Estimated by a model fitted to DFT

## Pm3̄m ZrRh₃(100)/Pm3̄m NbRh₃(110) interface
ML-predicted r²SCAN+rVV10 results
work of separation: 5.19 J/m²

## P3̄m1 Ta₂C(0001)/P4̄2₁c Pd₄Se(100) interface
ML-predicted r²SCAN+rVV10 results
work of separation: 5.23 J/m²

## P-62m Yb3Si5(10-11) on P63mc CdBr2(0001)
ML-predicted r²SCAN+rVV10 results
remark: this method failed a lab check: work of separation
work of separation: 0.54 J/m²

## Fm-3m Rh(111) on P42/mnm MgF2(100)
ML-predicted r²SCAN+rVV10 results
remark: this method failed a lab check: work of separation
work of separation: 0.4 J/m²

## Fd3̄m ZnGa₂O₄(110)/P6̄2m SrP(101̄0) interface
ML-predicted r²SCAN+rVV10 results
work of separation: 1.79 J/m²

## Pm3̄n Nb₃Ge(110)/P6₃/mmc Pt₂B(0001) interface
ML-predicted r²SCAN+rVV10 results
work of separation: 4.55 J/m²

## P4/nmm TmOI(001)/Pn3̄m Ag₂O(100) interface
ML-predicted r²SCAN+rVV10 results
work of separation: 0.53 J/m²

## CuAu(101)/NiGe(011) interface
ML-predicted r²SCAN+rVV10 results
remark: this method has passed no lab check, and failed one on pairs that react
work of separation: 2.05 J/m²

## Cd(0001) on LaAlO3(10−14) (rhombohedral perovskite structure)
ML-predicted r²SCAN+rVV10 results
remark: this method failed a lab check: a work of adhesion's change between two substrates
work of separation: 0.6 J/m²

## Pm3̄m YPd₃(110)/P4/mbm V₃B₂(201) interface
ML-predicted r²SCAN+rVV10 results
work of separation: 4 J/m²

## Fm3̄m CdF₂(111)/Pm3̄m KMgF₃(100) interface
ML-predicted r²SCAN+rVV10 results
work of separation: 0.63 J/m²

## P42/mnm MgTa2O6(100) on P42/mnm TiO2(100)
ML-predicted r²SCAN+rVV10 results
work of separation: 2.69 J/m²

## Fm3̄m Li₂Se(110)/R3̄m Bi₂Se₃(0001) interface
ML-predicted r²SCAN+rVV10 results
work of separation: 0.24 J/m²

## I4/mcm V₅Si₃(101)/P4₂/mnm IrO₂(101) interface
ML-predicted r²SCAN+rVV10 results
work of separation: 4.96 J/m²

## Pnnm PtGe₂(101)/Pa3̄ MgSe₂(110) interface
ML-predicted r²SCAN+rVV10 results
remark: this method failed a lab check: work of separation
work of separation: 0.98 J/m²

## I4/mcm CoSn₂(101)/P4/nmm Ba₂OTe(001) interface
ML-predicted r²SCAN+rVV10 results
remark: this method failed a lab check: work of separation
work of separation: 0.43 J/m²

## Fd3̄m LaPt₂(110)/Pm3̄n Mo₃Si(110) interface
ML-predicted r²SCAN+rVV10 results
work of separation: 3.9 J/m²

## Pm3̄m TbZn(111)/P6₃/mmc BaAgSb(0001) interface
ML-predicted r²SCAN+rVV10 results
remark: this method failed a lab check: work of separation
work of separation: 1.37 J/m²

## P4/mmm MnPd(001)/I4₁md NbP(103) interface
ML-predicted r²SCAN+rVV10 results
work of separation: 3.37 J/m²

## Ir(001) on Ta2Si(101) (CuAl2 structure)
ML-predicted r²SCAN+rVV10 results
remark: this method has passed no lab check, and failed one on pairs that react
work of separation: 5.81 J/m²

## P6₃/mmc Ru(101̄0)/Cmc2₁ HfGeTe₄(010) interface
ML-predicted r²SCAN+rVV10 results
remark: this method failed a lab check: work of separation
work of separation: 1.87 J/m²

## Al(111)/ZrSi(111) interface
ML-predicted r²SCAN+rVV10 results
remark: this method has passed no lab check, and failed one on pairs that react
work of separation: 2.21 J/m²

## Fm3̄m ZrN(100)/P3̄m1 Ni₂In₃(011̄1) interface
ML-predicted r²SCAN+rVV10 results
work of separation: 1.53 J/m²

## Pm3̄m Pd₃Sn(111)/Fm3̄m Al(111) interface
ML-predicted r²SCAN+rVV10 results
work of separation: 3.32 J/m²